| formula | theory | remark | unrelaxed W$_{sep}$ [J/m^2] |
|---|---|---|---|
| Rh$_3$Hf/SiO$_2$ interface | ML-r²SCAN | a learned potential made the glass | 1.12 |
| Mo3Ru on amorphous Al2O3 with 4.5 O/nm² between them | ML-r²SCAN | a learned potential made the glass | 2.23 |
| crystalline Ti$_3$Zr/HfO$_2$ interface | ML-r²SCAN | a learned potential made the glass | 4.37 |
| Ti3Y on amorphous Al2O3 with 4.5 O/nm² between them | ML-r²SCAN | a learned potential made the glass | 3.18 |
| crystalline NbPt/SiO$_2$ interface | ML-r²SCAN | a learned potential made the glass | 1.90 |
| NbCo on amorphous HfO2 | ML-r²SCAN | a learned potential made the glass | 2.95 |
| crystalline Zr3HfN4 on amorphous Al2O3 | ML-r²SCAN | a learned potential made the glass | 1.28 |
| crystalline Zr$_3$MoN$_4$/HfO$_2$ interface | ML-r²SCAN | a learned potential made the glass | 2.35 |
| Sr3Ir on amorphous Al2O3 | ML-r²SCAN | a learned potential made the glass | 2.18 |
| Cd$_3$Ir/HfO$_2$ interface | ML-r²SCAN | a learned potential made the glass | 0.76 |
| BaNb/HfO$_2$ interface, interfacial oxygen 7 nm⁻² | ML-r²SCAN | a learned potential made the glass | 2.67 |
| MgTa/SiO$_2$ interface | ML-r²SCAN | a learned potential made the glass | 1.28 |
| largely disordered HfPt/ZrO$_2$ interface, interfacial oxygen 2 nm⁻² | ML-r²SCAN | a learned potential made the glass | 4.65 |
| Pt$_3$Ag/ZrO$_2$ interface | ML-r²SCAN | a learned potential made the glass | 1.21 |
| Co$_3$Zr/SiO$_2$ interface | ML-r²SCAN | a learned potential made the glass | 1.90 |
| MgV on amorphous ZrO2 | ML-r²SCAN | a learned potential made the glass | 2.08 |
| crystalline Zr$_3$WN$_4$/Al$_2$O$_3$ interface, interfacial oxygen 2 nm⁻² | ML-r²SCAN | a learned potential made the glass | 3.68 |
| crystalline Pd$_3$Hf/HfO$_2$ interface, interfacial oxygen 2 nm⁻² | ML-r²SCAN | a learned potential made the glass | 3.59 |
| VPb on amorphous HfO2 | ML-r²SCAN | a learned potential made the glass | 0.47 |
| crystalline Mo$_3$Ru/HfO$_2$ interface | ML-r²SCAN | a learned potential made the glass | 2.66 |
| CaPt/HfSiO$_4$ interface | ML-r²SCAN | a learned potential made the glass | 1.84 |
| Ni$_3$La/HfO$_2$ interface, interfacial oxygen 2 nm⁻² | ML-r²SCAN | a learned potential made the glass | 2.91 |
| Ta$_3$Sc/ZrO$_2$ interface, interfacial oxygen 7 nm⁻² | ML-r²SCAN | a learned potential made the glass | 3.48 |
| LaPt on amorphous HfO2 | ML-r²SCAN | a learned potential made the glass | 2.73 |